# Properties predicted by machine learning for known or invented materials (not simulated directly)

Sn₂₈.₃Ti₅O₆₆.₇ glass by ML-r2SCAN+rVV10 (remark: a learned potential made the glass) → formation energy relative to the pure elements -1.96 eV per atom
MgRu₂Te₅ (P2₁/c) by ML-r2SCAN+rVV10 (remark: without LO-TO splitting) → ω_max(Γ) 264 cm^-1
HfMnO₈Sb₂ (Cmmm) by ML-r2SCAN+U (remark: without LO-TO splitting) → ω_max(Γ) 776 cm^-1
Li5Mn3Sb2O10 (P1) by ML-PBEsol+U, on the structure from r2SCAN+U → high-frequency dielectric constant 4.42
C2/m MgV2O6(001) on P63/mmc MoS2(0001) by ML-r2SCAN+rVV10 with HSE06 band edges → VBO (film − the substrate) -2.24 eV
BiSb (R3̄m) by ML-r2SCAN+rVV10 (remark: without LO-TO splitting) → ω_max(Γ) 138 cm^-1
LaLuO3/BaSnO3 on KTa0.75Nb0.25O3(001) by an ML model of a dielectric-dependent hybrid + spin-orbit coupling (remark: this method failed a lab check) → CBO (second layer − the first layer) -4.03 eV
Be₄N₄Zr (Pnma) by ML-DFT-r2SCAN → effective mass of a hole (m*_h) 1.06 m_0